Surrogate-model predictions for real and hypothetical materials (not first-principles results)

Task: estimate the ML-DFT (r2SCAN) result for Y2Sc6Ga2Pt9 [#12].
Answer: plasma energy ħω_p 2.95 eV

Q: What does ML-DFT (r2SCAN) give for V3NiC [P21/m]?
A: The plasma energy ħω_p is 2.20 eV.

Q: What does ML-DFT (r2SCAN) give for Na3LaNb4O12 [P-1]?
A: The r2SCAN plasma frequency is 3.07 eV.

Q: What does ML-DFT (r2SCAN) give for Y2MgSc10Bi3C3 [Pmm2]?
A: The r2SCAN plasma frequency is 1.83 eV.

Task: estimate the ML-DFT (r2SCAN) result for CrGa2Cu9Ir4Rh6 [#107].
Answer: plasma energy ħω_p 3.56 eV

Task: estimate the ML-DFT (r2SCAN) result for BaLaPd2Zn2 [#164].
Answer: plasma energy ħω_p 3.94 eV

Task: estimate the ML-DFT (r2SCAN) result for Pd4Pt2Au [#12].
Answer: plasma energy ħω_p 4.62 eV

Q: What does ML-DFT (r2SCAN) give for LiFeIr3Al [#38]?
A: The plasma energy ħω_p is 4.06 eV.

Q: What does ML-DFT (r2SCAN) give for Mn3Al2Cr6Cu [#26]?
A: The plasma energy ħω_p is 2.24 eV.

Q: What does ML-DFT (r2SCAN) give for Ca2RhPd [#123]?
A: The plasma energy ħω_p is 5.07 eV.

Task: estimate the ML-DFT (r2SCAN) result for Mg2MnRuN4 [#119].
Answer: plasma energy ħω_p 3.06 eV

Q: What does ML-DFT (r2SCAN) give for Y2Ir2Cu3 [#12]?
A: The plasma energy ħω_p is 3.46 eV.

Task: estimate the ML-DFT (r2SCAN) result for NbSn5Al [P4/mmm].
Answer: plasma energy ħω_p 5.07 eV

Task: estimate the ML-r²SCAN+rVV10 result for Y4SSbN [#155].
Answer: plasma energy ħω_p 2.32 eV

Task: estimate the ML-DFT (r2SCAN) result for Sr2AlGaSi2 [#69].
Answer: plasma energy ħω_p 3.35 eV

Q: What does ML-DFT (r2SCAN) give for Ni6PtAl3 [#11]?
A: The plasma energy ħω_p is 3.21 eV.

Q: What does ML-DFT (r2SCAN) give for Sm4Lu2Al3Ge9 [#62]?
A: The plasma energy ħω_p is 2.46 eV.

Task: estimate the ML-DFT (r2SCAN) result for V4Fe6Ir5Pd5 [#51].
Answer: plasma energy ħω_p 2.92 eV

Task: estimate the ML-DFT (r2SCAN) result for Sc2HfNb6 [#12].
Answer: plasma energy ħω_p 3.73 eV

Task: estimate the ML-DFT (r2SCAN) result for RuIr2Ge7 [I4/mmm].
Answer: plasma energy ħω_p 3.96 eV

Q: What does ML-DFT (r2SCAN) give for ZrV2B4 [#71]?
A: The plasma energy ħω_p is 3.22 eV.

Task: estimate the ML-DFT (r2SCAN) result for WPd2Ag [#123].
Answer: plasma energy ħω_p 6.09 eV

Task: estimate the ML-DFT (r2SCAN) result for Hf3TiAs4 [#156].
Answer: plasma energy ħω_p 2.72 eV

Task: estimate the ML-DFT (r2SCAN) result for Ca8LaPd6 [R-3].
Answer: plasma energy ħω_p 2.59 eV

Q: What does ML-DFT (r2SCAN) give for YSc2Zn9 [#191]?
A: The plasma energy ħω_p is 4.41 eV.

Task: estimate the ML-DFT (r2SCAN) result for La2IrZn2 [#12].
Answer: plasma energy ħω_p 2.93 eV

Task: estimate the ML-DFT (r2SCAN) result for LiZr2MnGe14B3 [#160].
Answer: plasma energy ħω_p 2.10 eV

Q: What does ML-DFT (r2SCAN) give for CrFeRh [#107]?
A: The plasma energy ħω_p is 3.49 eV.

Task: estimate the ML-DFT (r2SCAN) result for VCrRh [#129].
Answer: plasma energy ħω_p 3.11 eV

Task: estimate the ML-DFT (r2SCAN) result for BaSrPdGe3 [#69].
Answer: plasma energy ħω_p 2.73 eV

Q: What does ML-DFT (r2SCAN) give for MgSbNiV [F-43m]?
A: The plasma energy ħω_p is 1.78 eV.

Task: estimate the ML-DFT (r2SCAN) result for Li2Ir2Zn3Ga [#71].
Answer: plasma energy ħω_p 5.45 eV